Output of a DFT surrogate for known or invented materials (not calculations):

At the ML-PBEsol level, ScWV2 (Fm-3m, No. 225) shows a modulus of rigidity (G) of 39 GPa.

According to ML-r2SCAN+rVV10 with HSE06 band edges, the I-43m Ca4Al6O13(100)/Pm-3m SrTiO3(100) heterojunction has a band offset VBM(Ca4Al6O13) − VBM(SrTiO3) of -0.7 eV.

According to ML-r2SCAN, quasi-harmonic to first order, CoW4Si (R-3, No. 148) has a mean linear thermal expansion coefficient at room temperature from r2SCAN of 6 ppm/°C.

According to ML-r2SCAN+rVV10 with HSE06 band edges, single-layer phosphorene/Co(10-10) (remark: this method failed a lab check) has an n-type SBH of 0.6 eV.

According to ML-r2SCAN, BaB4N5H (P21/c) has an optical dielectric constant of 3.8.

At the ML-HSE06 + SOC level, the interface of InAs with GaAs0.875Sb0.125, (001) orientation, at the in-plane lattice constant of GaAs (remark: this method failed a lab check) shows a band offset VBM(InAs) − VBM(GaAs0.875Sb0.125) of 0.1 eV.

At the ML-r2SCAN level, a dilute solid solution of aluminum in Rh (Fm-3m, No. 225) shows a solution energy relative to the elemental solute of -2.0 eV.

At the ML-r2SCAN+rVV10 level, MnK6S4 (P63mc, No. 186) shows a predicted E_gap of 1.9 eV.

According to ML-r2SCAN+rVV10 with HSE06 band edges, interstitial H in MoSeS (R3m) (in the growth that favours it most) (remark: further charges may be stable) has a formation energy (EF = Eg/2) of 1.9 eV.

According to ML-HSE06, ZnIn2SnO6 (P-3m1) has a predicted E_gap of 2.5 eV.

At the ML-r2SCAN+rVV10 level, the P2S3(001) surface (P-1, No. 2) shows an E_vac − E_VBM of 6.1 eV.

At the ML-HSE06 level, F on O's site in AgSnO(AsO4) (C2/c) (remark: further charges may be stable) shows a (+1/0) charge transition level above the VBM of 2.3 eV.